1. PdSe2 monolayer contacted by PtTe2: ML-r2SCAN+rVV10 unrelaxed separation energy per unit area 0.3 J/m^2
2. MoV2Ti4 in Cmmm: ML-r2SCAN plasma energy 2.9 eV